ZrTe(101̄0) (P6̄m2) contact on SnO₂(100) (P4₂/mnm) | ML-r2SCAN+rVV10 with HSE06 band edges (remark: this method failed a lab check) | n-type Schottky barrier height: -0.3 eV